{"formula": "Ge2Si", "sg": "Imma", "xc": "ML-HSE06", "estimated band gap [eV]": 1.0}
{"formula": "Ag2LiNa3Te3", "sg": "Cmm2, #35", "xc": "ML-DD-RSH-CAM with spin-orbit coupling", "estimated band gap [eV]": 1.9}
{"formula": "Cd2TeSe", "sg": "R3m", "xc": "ML-DD-r2SCANH with spin-orbit coupling", "estimated band gap [eV]": 1.1}
{"formula": "C11H10CrS3", "sg": "P2_1/m, #11", "xc": "ML-HSE06", "estimated band gap [eV]": 1.9}